Machine-learning estimates, not calculations

When P6322 Ni3N(11-21) on Fm-3m GeTe(110) is calculated with surrogate r2SCAN+rVV10 (remark: this method failed a lab check: work of separation), the W_sep is 1.84 J/m^2.

We ran surrogate r2SCAN+rVV10 on a film of cubic Cu(111) on cubic Ca(111) and found that its W_sep is 2.26 J/m^2.

We ran surrogate r2SCAN+rVV10 on a film of hexagonal MoC(10-10) on trigonal IrGe4(10-11) and found that its W_sep is 2.35 J/m^2.

When P4/mmm MnPt(101) on Fm-3m KH(100) is calculated with surrogate r2SCAN+rVV10 (remark: this method failed a lab check: work of separation), the W_sep is 0.87 J/m^2.

We ran surrogate r2SCAN+rVV10 on a film of hexagonal TaB2(10-12) on orthorhombic BaSiO3(001) (remark: this method failed a lab check: work of separation) and found that its W_sep is 1.4 J/m^2.

We ran surrogate r2SCAN+rVV10 on a film of cubic NbO(100) on tetragonal NbIr(110) and found that its W_sep is 4.43 J/m^2.

We ran surrogate r2SCAN+rVV10 on P-1 HfZrO4(001) [baddeleyite (001)] on F-43m BeSe(100) and found that its W_sep is 2.28 J/m^2.

When a film of cubic Cr(100) on cubic GaSb(110) is calculated with surrogate r2SCAN+rVV10 (remark: this method failed a lab check: work of separation), the W_sep is 1.91 J/m^2.

When the interface between AgMg(110) and TaN(10−10) (tungsten carbide type) is calculated with surrogate r2SCAN+rVV10 (remark: this method has passed no lab check, and failed one on pairs that react), the W_sep is 1.68 J/m^2.

When a film of hexagonal HfB2(10-11) on orthorhombic Cu2GeTe3(010) is calculated with surrogate r2SCAN+rVV10, the W_sep is 1.67 J/m^2.

We ran surrogate r2SCAN+rVV10 on a film of hexagonal Ta5N6(10-10) on hexagonal AlN(11-20) (remark: this method failed a lab check: work of separation) and found that its W_sep is 3.17 J/m^2.

When I4/mcm Hf2Ge(112) on P63/mmc Nb2GaC(0001) is calculated with surrogate r2SCAN+rVV10, the W_sep is 4.34 J/m^2.